Estimates for ideal, clean interfaces

P21/c Pd7Se2(001) on Pm-3m ThTe(110) was studied in ML-estimated r2SCAN+rVV10, where its work of separation equals 3.3 J/m².
Within ML-estimated r2SCAN+rVV10, γ-Ni(100) on a face-centered cubic aluminum(110) substrate is found to have a work of separation of 4.1 J/m².
Within ML-estimated r2SCAN+rVV10, 1T-PtTe2(0001) on a cubic Laves phase MgCu2(110) substrate is found to have a work of separation of 1.5 J/m².
Within ML-estimated r2SCAN+rVV10, cubic niobium carbide (100) on a tetragonal tantalum phosphide (103) substrate is found to have a work of separation of 1.7 J/m².
Ca(001) on YB2(10−11) (aluminium diboride structure) was studied in ML-estimated r2SCAN+rVV10 (remark: this method has passed no lab check, and failed one on pairs that react), where its work of separation equals 1.7 J/m².
trigonal Ti3O(0001) on a C49 zirconium disilicide (010) substrate was studied in ML-estimated r2SCAN+rVV10, where its work of separation equals 5.3 J/m².
Within ML-estimated r2SCAN+rVV10, hexagonal Nb3S4(10-10) on a monoclinic zirconium tritelluride (10-1) substrate is found to have a work of separation of 1.2 J/m².
CsCl-type HoRh(100) on a rhombohedral trinickel diselenide (10-11) substrate was studied in ML-estimated r2SCAN+rVV10, where its work of separation equals 2.6 J/m².
Within ML-estimated r2SCAN+rVV10, Fd-3m MgCu2(111) on Fm-3m Rh(111) is found to have a work of separation of 4 J/m².
Within ML-estimated r2SCAN+rVV10, body-centered cubic molybdenum(110) on a β-Mn-type Mo3Al2C(110) substrate is found to have a work of separation of 4.5 J/m².
Within ML-estimated r2SCAN+rVV10, tetragonal barium orthoplumbate (112) on a monoclinic niobium pentoxide (001) substrate is found to have a work of separation of 1.6 J/m².
cubic scandium antimonide (100) on a tetragonal silver gallium selenide (110) substrate was studied in ML-estimated r2SCAN+rVV10 (remark: this method failed a lab check: work of separation), where its work of separation equals 0.8 J/m².